Learned estimates of DFT results for real and hypothetical materials (not first-principles results):

- Nb5In3Ni2As2 (P-6m2, #187): ML-r2SCAN ωp,max 2.07 eV
- Ca2Cu4InGe3 (P-4m2): ML-r2SCAN ωp,max 5.88 eV
- ScZrPd4Al2 (P4/mmm, #123): ML-r2SCAN ωp,max 5.01 eV
- CuHg3Sn2S8 (Imm2, #44): ML-r2SCAN ωp,max 1.37 eV
- SrAl2Ga4CuAu (Ima2): ML-r2SCAN ωp,max 5.53 eV
- Sr6CoAl2 (P-62m): ML-r2SCAN ωp,max 2.21 eV
- Te3O (P4/mmm, #123): ML-r²SCAN+rVV10 ωp,max 8.97 eV
- Y2Pt6Ge (P-3m1, #164): ML-r2SCAN ωp,max 4.37 eV